Pb3Si10Te10Al3 (R3, No. 146) by ML-HSE06 -> predicted band-gap energy 0.55 eV
YOF (P4/nmm, No. 129), O monovacancy (V_O) by ML-HSE06 (remark: further charges may be stable) -> (+/0) defect level above the top of the valence band 4.72 eV
fcc Sc, dilute-limit W incorporation by ML-r2SCAN -> solution enthalpy referenced to the pure solute element 1.18 eV
CsRb4H5 (C2/m, No. 12) by ML-r2SCAN -> effective hole mass 1.42 m0
SiNH (Pmn2_1, No. 31) by ML-r2SCAN -> bulk elastic modulus 61 GPa
beta-W, dilute-limit Sc incorporation by ML-r2SCAN -> solution enthalpy referenced to the pure solute element 0.52 eV
Sc2GaPt (P4/mmm, No. 123) by ML-r2SCAN -> predicted band-gap energy 0.00 eV
Nd9ScTi2P6 (P-4m2) by ML-r2SCAN -> modulus of rigidity 42.6 GPa
BL WAg2Se4 by ML-r2SCAN+rVV10 (remark: this method failed a lab check) -> work of separation W_sep 0.280 J m-2
amorphous Sb-Se-Te (35 at.% Se and 13 at.% Te, balance Sb) by ML-r2SCAN with HSE06's shift (remark: a learned potential made the glass; this method failed a lab check) -> predicted E_Tauc 0.63 eV
Cr6C2N (P-31m, No. 162) by ML-r2SCAN -> bulk resistivity at room temperature 76 micro-ohm cm
NbP2O4Cl7 (P-1, No. 2) by ML-r2SCAN+rVV10 -> electron effective mass 12.5 m0
tetragonal AgGaS2(101)/cubic Cs2SnCl6(110) heterojunction, fit 2 by ML-r2SCAN+rVV10 with HSE06 band edges -> valence band lineup (AgGaS2 measured from Cs2SnCl6) 2.54 eV
P63/mmc Hf(10-11) on I4/mcm KN3(112) by ML-r2SCAN+rVV10 with HSE06 band edges (remark: this method failed a lab check) -> φBn 1.71 eV
Ca4Sb2O9 (P2_1/c, No. 14), O monovacancy (V_O) by ML-r2SCAN with HSE06 band edges (remark: further charges may be stable) -> (0/-) defect level above the top of the valence band 4.30 eV
Pb (I4/mmm, No. 139), dilute-limit Cu incorporation by ML-r2SCAN -> solution enthalpy referenced to the pure solute element 0.97 eV